Task: estimate the ML-r²SCAN result for CaTi6Al (P422).
Answer: modulus of rigidity 43.9 GPa

Task: estimate the ML-r²SCAN result for Ca3La5Al2Sb2 (Pmmm).
Answer: formation energy from the elements -0.64 eV per atom

Task: estimate the ML-r2SCAN with HSE06 band edges result for a Nb3Ga2 contact to InP(001) (remark: this method failed a lab check).
Answer: n-SBH 0.36 eV

Task: estimate the ML-HSE06 + spin-orbit coupling result for the GaAs0.625Sb0.375–In0.1875Al0.8125P heterointerface on GaAs0.375P0.625(001) (remark: this method failed a lab check).
Answer: CBO (In0.1875Al0.8125P − GaAs0.625Sb0.375) -0.27 eV

Task: estimate the ML-r2SCAN+rVV10 result for Ca3Bi2Te6 (R-3m).
Answer: modulus of rigidity 20.9 GPa

Task: estimate the ML-HSE06 + spin-orbit coupling result for In0.125Ga0.875As0.125Sb0.875/In0.25Al0.25Ga0.5As0.5Sb0.5 on GaSb(001) (remark: this method failed a lab check).
Answer: CBO (In0.25Al0.25Ga0.5As0.5Sb0.5 − In0.125Ga0.875As0.125Sb0.875) -0.02 eV

Q: What does ML-r2SCAN with HSE06 band edges give for the Ba vacancy (V(Ba)) in BaC2 (I-4m2) (at the chemical potential limit most favorable to the defect) (remark: further charges may be stable)?
A: The formation energy with the Fermi level at midgap is 3.63 eV.

Q: What does ML-HSE06 give for CsUO3Cl (P2_1/m)?
A: The estimated Eg is 3.82 eV.

Task: estimate the ML-r2SCAN+rVV10 result for glassy Ge10Sb29Te3Se58 (at.%) (remark: a learned potential made the glass).
Answer: energy of formation -0.19 eV per atom

Q: What does ML-r2SCAN+rVV10 with HSE06 band edges give for CaSO4(100) [Cmcm] on SrTiO3(100) [Pm-3m]?
A: The VBO (CaSO4 − SrTiO3) is -1.40 eV.

Task: estimate the ML-r²SCAN result for Na3CrF5 (Cm).
Answer: effective hole mass 18.0 m_e

Task: estimate the ML-HSE06 + spin-orbit coupling result for the In0.4375Al0.5Ga0.0625P–In0.4375Ga0.5625P heterointerface on GaAs0.625Sb0.375(001) (remark: this method failed a lab check).
Answer: CBO (In0.4375Ga0.5625P − In0.4375Al0.5Ga0.0625P) -0.04 eV

Task: estimate the ML-HSE06 result for MgPtMoO6 (Pna2_1).
Answer: electronic part of the relative permittivity (εel) 6.43

Q: What does ML-r2SCANh give for Na2CaTi10O22 (Cm)?
A: The electronic part of the relative permittivity (εel) is 4.49.

Task: estimate the ML-HSE06 result for Al incorporated on the Te sublattice (Al(Te)) in CdBeTe2 (I-42d) (remark: further charges may be stable).
Answer: (−1/0) charge transition level above the VBM 1.22 eV

Q: What does ML-r²SCAN give for the neutral S vacancy (V(S)) in BaS2 (I4/mmm) (in the sulfur-rich limit)?
A: The defect formation energy is 0.65 eV.

Q: What does ML-r2SCAN+rVV10 give for amorphous Ge49Te31Se12S8 (remark: a learned potential made the glass)?
A: The Young modulus is 30.0 GPa.

Task: estimate the ML model of the study of adsorption in HSE06 (starting from r2SCAN+rVV10's structures) result for the (010) surface plane of BaIn4Se7 (Pc).
Answer: E_ads of CO (HSE06) -0.21 eV

Q: What does ML-DD-RSH-CAM give for a Ga-on-Bi antisite defect (Ga(Bi)) in NaBi2GaSe5 (Cmc2_1) (remark: further charges may be stable)?
A: The (−1/0) charge transition level above the VBM is 1.39 eV.

Q: What does ML-HSE06 + spin-orbit coupling give for the AlAs0.9375P0.0625–Si0.03125Ge0.96875 heterointerface on GaAs(001) (remark: this method failed a lab check)?
A: The VBO (AlAs0.9375P0.0625 − Si0.03125Ge0.96875) is -1.26 eV.

Q: What does ML-r2SCAN+rVV10 with HSE06 band edges give for CaS(100) [Fm-3m] on PbBrF(001) [P4/nmm]?
A: The VBO (CaS − PbBrF) is 1.75 eV.

Q: What does ML-r2SCAN+rVV10 give for BaSr2Ca2LaNi3 (Ima2)?
A: The plasma energy is 1.83 eV.

Task: estimate the ML-r2SCAN on a learned potential's paths result for V(Pd) migration in PdB2S4O16 (P-1) (ion charge: 1, path: the easiest).
Answer: E_mig 1.87 eV

Task: estimate the ML-r²SCAN result for the Pt(Ir) alloy at 400 K.
Answer: Gibbs free energy of grain boundary segregation 0.03 eV

Task: estimate the ML-r2SCAN+rVV10 with HSE06 band edges result for the ZrN(100)/ML BiOCl junction (remark: this method failed a lab check).
Answer: n-SBH -0.75 eV

Task: estimate the ML-r²SCAN result for Ca12LaZn10Pt (Cmc21).
Answer: ρ(300 K) 71 μΩ-cm

Task: estimate the ML model of a dielectric-dependent hybrid + spin-orbit coupling result for the SrHf0.25Sn0.75O3–SrZrO3 heterointerface on LaScO3(001) (remark: this method failed a lab check).
Answer: VBO (SrHf0.25Sn0.75O3 − SrZrO3) -0.07 eV

Q: What does ML-r2SCAN+U+rVV10 give for K7Mn2I11 (C2)?
A: The modulus of rigidity is 5.6 GPa.

Task: estimate the ML-r2SCAN+rVV10 result for C10H7N3S2 (P2_1/m).
Answer: electron effective mass 4.6 m_e

Q: What does ML-HSE06 give for the Rh vacancy (V(Rh)) in RhSbS3 (R-3) (remark: further charges may be stable)?
A: The (−1/0) charge transition level above the VBM is 0.20 eV.

Task: estimate the ML-r2SCAN+rVV10 result for amorphous Hf59Zr28Y13 oxide (remark: a learned potential made the glass).
Answer: mass per unit volume 7.85 g/cc

Task: estimate the ML-HSE06 result for glassy Ge11As14Te66Se9 (at.%) (remark: a learned potential made the glass).
Answer: estimated bandgap without tail states 1.36 eV